| formula | symmetry | system | functional | remark | result |
|---|---|---|---|---|---|
| Tb in contact with ZnO(0001) | - | - | ML-r²SCAN with HSE06 band edges | this method failed a lab check; 4f levels left out | ΦBn 0.09 eV |
| 1L-SnS2 supported on ZrSiS | - | - | ML-r²SCAN+rVV10 with HSE06 band edges | this method failed a lab check | ΦBn 0.26 eV |
| Cd3Te2Se | Cc | carriers: holes | ML-HSE06 with spin-orbit coupling where it matters, averaged at 300 K, over all directions | - | avg. mh* at the HSE06 level 0.56 m0 |
| Y3Sc12Ag5Te13 | Cmc21 | - | ML-PBEsol | - | estimated band gap 0.00 eV |